Properties predicted by machine learning for known or invented materials:

ZnCdTe (Zn content 18.75%)/AlGaSb (Al content 56.25%) grown on GaSb(001) by ML-HSE06+SOC (remark: this method failed a lab check) → hole barrier from the first layer into the second -0.37 eV
InGaAs (In content 62.5%)/GaAs grown on GaSb(001) by ML-HSE06+SOC (remark: this method failed a lab check) → hole barrier from the first layer into the second -0.20 eV
ZnMgSe (Zn content 6.25%)/MgSe grown on InP(001) by ML-HSE06+SOC (remark: this method failed a lab check) → hole barrier from the first layer into the second 0.06 eV
In0.0625Ga0.9375As0.1875Sb0.8125/In0.0625Ga0.9375As0.125Sb0.875 grown on GaSb(001) by ML-HSE06+SOC (remark: this method failed a lab check) → hole barrier from the first layer into the second -0.01 eV
InAs/In0.5Al0.5As0.625Sb0.375 grown on InP(001) by ML-HSE06+SOC (remark: this method failed a lab check) → hole barrier from the first layer into the second -0.12 eV
In0.125Al0.25Ga0.625Sb/AlAsSb (Sb content 75%) grown on GaSb(001) by ML-HSE06+SOC (remark: this method failed a lab check) → hole barrier from the first layer into the second 0.48 eV
GaAsSb (Sb content 12.5%)/InP grown on GaAs(001) by ML-HSE06+SOC (remark: this method failed a lab check) → hole barrier from the first layer into the second 0.49 eV
GaSb/AlAsSb (Sb content 81.25%) grown on Ge(001) by ML-HSE06+SOC (remark: this method failed a lab check) → hole barrier from the first layer into the second 0.63 eV
InGaAs (In content 81.25%)/InAlAs (In content 31.25%) grown on InP(001) by ML-HSE06+SOC (remark: this method failed a lab check) → hole barrier from the first layer into the second 0.37 eV
CdSSe (Se content 87.5%)/InAs0.3125P0.4375Sb0.25 grown on Al0.4375Ga0.5625P(110) by ML-HSE06+SOC (remark: this method failed a lab check) → hole barrier from the first layer into the second -1.18 eV
Al0.5625Ga0.4375As/Si on Ge(001) by ML-HSE06+SOC (remark: this method failed a lab check) → hole barrier from the first layer into the second -0.22 eV
GaP/GaP on GaAs(001) by ML-HSE06+SOC (remark: this method failed a lab check) → hole barrier from the first layer into the second 0.00 eV
Al0.9375Ga0.0625As0.375P0.625/Ge grown on InP(001) by ML-HSE06+SOC (remark: this method failed a lab check) → hole barrier from the first layer into the second -1.17 eV
Mg0.25Zn0.75O/In0.25Al0.625Ga0.125N on GaN(0001) by ML-HSE06+SOC (remark: this method failed a lab check) → hole barrier from the first layer into the second 0.03 eV
InGaAs (In content 68.75%)/In0.125Al0.875As0.4375Sb0.5625 grown on In0.125Al0.875Sb(001) by ML-HSE06+SOC (remark: this method failed a lab check) → hole barrier from the first layer into the second 0.07 eV
Cd0.8125Mg0.1875S0.8125Te0.1875/InP0.625Sb0.375 on GaAs(001) by ML-HSE06+SOC (remark: this method failed a lab check) → hole barrier from the first layer into the second -1.39 eV
Hg0.3125Zn0.6875Se/In0.875Al0.125As on InP(001) by ML-HSE06+SOC (remark: this method failed a lab check) → hole barrier from the first layer into the second -0.55 eV
In0.9375Al0.0625As0.9375Sb0.0625/In0.75Al0.25As0.3125P0.6875 grown on Al0.25Ga0.75Sb(110) by ML-HSE06+SOC (remark: this method failed a lab check) → hole barrier from the first layer into the second 0.24 eV
Ge0.875Sn0.125/Si0.875Ge0.0625Sn0.0625 on Ge(110) by ML-HSE06+SOC (remark: this method failed a lab check) → hole barrier from the first layer into the second 0.71 eV
InAsSb (Sb content 18.75%)/In0.4375Al0.5625As0.9375Sb0.0625 grown on GaSb(001) by ML-HSE06+SOC (remark: this method failed a lab check) → hole barrier from the first layer into the second 0.25 eV
MgS/In0.1875Al0.125Ga0.6875As0.8125P0.1875 grown on GaAs(001) by ML-HSE06+SOC (remark: this method failed a lab check) → hole barrier from the first layer into the second -2.38 eV
In0.3125Ga0.6875As0.375Sb0.625/AlAsSb (Sb content 62.5%) grown on GaSb(001) by ML-HSE06+SOC (remark: this method failed a lab check) → hole barrier from the first layer into the second 0.41 eV
Si0.28125Ge0.71875/Zn0.6875Mg0.3125Se on AlP(001) by ML-HSE06+SOC (remark: this method failed a lab check) → hole barrier from the first layer into the second 1.55 eV
GaAs0.25Sb0.75/In0.625Al0.375Sb on InAs(001) by ML-HSE06+SOC (remark: this method failed a lab check) → hole barrier from the first layer into the second -0.09 eV